| Compound | Symmetry | Case | Theory | Remark | Result |
|---|---|---|---|---|---|
| AgNi5Te8S | Ibam | - | ML-r2SCAN | - | predicted band gap Eg 0.00 eV |
| orthorhombic LaRh(001)/double perovskite Ca3WO6(010) | - | - | ML-r2SCAN+rVV10 with HSE06 band edges | this method failed a lab check | electron Schottky barrier 0.40 eV |
| AlBiSeCl4 | I-4 | - | ML-r2SCAN+rVV10 | - | CBM effective mass 2.8 m0 |
| amorphous germanium-arsenic-selenium (26 at.% Ge, 42 at.% As and 32 at.% Se) | - | - | ML-r2SCAN with HSE06's shift | a learned potential made the glass; this method failed a lab check | predicted optical gap E_opt from Tauc extrapolation 0.99 eV |
| amorphous niobium-chromium-boron-hydrogen (46 at.% Nb, 8 at.% Cr, 28 at.% B and 18 at.% H, 1.921 g/cm3) | - | - | ML-r2SCAN+rVV10 | a learned potential made the glass | E_form -0.09 eV per atom |
| CuO | P212121 | O_i center | an ML model of the study of a defect (r2SCAN, against HSE06's band edges) | further charges may be stable | mid-gap defect formation energy in the most favourable chemical-potential limit 2.21 eV |
| AsP3O9 | Cc | - | ML-r2SCAN | - | hole effective mass 7.0 m0 |
| Fm-3m Al(111) on I4/mmm Li2CN2(101) | - | - | ML-r2SCAN+rVV10 with HSE06 band edges | this method failed a lab check | electron Schottky barrier 1.97 eV |